Within ML-r2SCAN+rVV10, amorphous Mo79Sr13La8 oxide (remark: a learned potential made the glass) is found to have a Young's modulus of 42.3 GPa.
Within ML-r2SCAN+rVV10, amorphous S47Se35Sb18 (remark: a learned potential made the glass) is found to have a Young's modulus of 14.5 GPa.
Within ML-r2SCAN+rVV10, amorphous Ti63Te27Ga10 oxide (remark: a learned potential made the glass) is found to have a Young's modulus of 85 GPa.
Within ML-r2SCAN+rVV10, amorphous Al2O3-TiO2-Nb2O5 (molar ratio 29:47.3:23.7) (remark: a learned potential made the glass) is found to have a Young's modulus of 113 GPa.
amorphous Si0.62Al0.38O1.53N0.19 was studied in ML-r2SCAN+rVV10 (remark: a learned potential made the glass), where its Young's modulus equals 104 GPa.
amorphous In2O3-Ga2O3-HfO2 (molar ratio 65.2:13.4:21.4) was studied in ML-r2SCAN+rVV10 (remark: a learned potential made the glass), where its Young's modulus equals 113 GPa.
amorphous In58Si42 oxide was studied in ML-r2SCAN+rVV10 (remark: a learned potential made the glass), where its Young's modulus equals 88 GPa.
Within ML-r2SCAN+rVV10, amorphous Zn48N37H11O4 (mass density 1.671 g cm⁻³) (remark: a learned potential made the glass) is found to have a Young's modulus of 68 GPa.
Within ML-r2SCAN+rVV10, amorphous Ge50Si33Zn11Ti6 oxide (remark: a learned potential made the glass) is found to have a Young's modulus of 52.8 GPa.
Within ML-r2SCAN+rVV10, amorphous As65Se35 (remark: a learned potential made the glass) is found to have a Young's modulus of 18.7 GPa.
Within ML-r2SCAN, amorphous Zr67Nb25B8 (remark: a learned potential made the glass; the modulus is about 15% above a fully relaxed glass's) is found to have a Young's modulus of 75 GPa.
amorphous Se50Ge27In23 was studied in ML-r2SCAN+rVV10 (remark: a learned potential made the glass), where its Young's modulus equals 34.2 GPa.
Within ML-r2SCAN+rVV10, amorphous Bi2O3-BaO (molar ratio 58.7:41.3) (remark: a learned potential made the glass) is found to have a Young's modulus of 33.9 GPa.
Within ML-r2SCAN, amorphous Co67Al19Mo14 (remark: a learned potential made the glass; the modulus is about 15% above a fully relaxed glass's) is found to have a Young's modulus of 161 GPa.
Within ML-r2SCAN+rVV10, amorphous B49Se47Ga4 (remark: a learned potential made the glass) is found to have a Young's modulus of 51.9 GPa.
Within ML-r2SCAN+rVV10, amorphous ZrO2-TiO2-Ta2O5 (molar ratio 67.4:23.9:8.7) (remark: a learned potential made the glass) is found to have a Young's modulus of 129 GPa.